Crystal & Symmetry & Theory & Predicted band gap [eV] \\
\hline
AlCoGe2TiY3 & #25 & ML-DFT (r2SCAN) & 0.00 \\